Values estimated by a neural network.

| formula | symmetry | method | estimated electronic band gap [eV] |
|---|---|---|---|
| Pt₃Al₉Mn₈Zr₃ | #166 | ML-DFT-r2SCAN | 0.00 |